Surrogate-model predictions for real and hypothetical materials (not first-principles results):

According to ML-r2SCAN meta-GGA, Pa2Se3 (space group C2/m) has a mean interband ε2 from 800 to 2500 nm of 18.
At the ML-r2SCAN meta-GGA level, tetragonal Y2SrAs3 (space group P4/mmm) shows a mean interband ε2 from 800 to 2500 nm of 11.
According to ML-r2SCAN meta-GGA, hexagonal Zn3Rh2Hf3 (space group P-62m) has a mean interband ε2 from 800 to 2500 nm of 51.
According to ML-r2SCAN meta-GGA, tetragonal Zn3IrNi12 (space group P4/mmm) has a mean interband ε2 from 800 to 2500 nm of 61.
At the ML-r2SCAN meta-GGA level, cubic IrVMnTi (space group F-43m) shows a mean interband ε2 from 800 to 2500 nm of 36.
At the ML-r2SCAN meta-GGA level, rhombohedral ordered Ca0.5Sr0.5N2 (space group R-3c) shows a mean interband ε2 from 800 to 2500 nm of 18.
At the ML-r2SCAN meta-GGA level, cubic Ti4TaZr (space group F-43m) shows a mean interband ε2 from 800 to 2500 nm of 45.
According to ML-r2SCAN meta-GGA, orthorhombic Be2SrB6 (space group Immm) has a mean interband ε2 from 800 to 2500 nm of 10.
At the ML-r2SCAN meta-GGA level, NbInNiRu (space group Pmmm) shows a mean interband ε2 from 800 to 2500 nm of 40.
At the ML-r2SCAN meta-GGA level, orthorhombic Al2CaMgBa (space group P212121) shows a mean interband ε2 from 800 to 2500 nm of 32.
According to ML-r2SCAN meta-GGA, orthorhombic Ga8Ca3Lu3 (space group Immm) has a mean interband ε2 from 800 to 2500 nm of 30.
According to ML-r2SCAN meta-GGA, monoclinic Pt3YBa4O12 (space group C2/m) has a mean interband ε2 from 800 to 2500 nm of 2.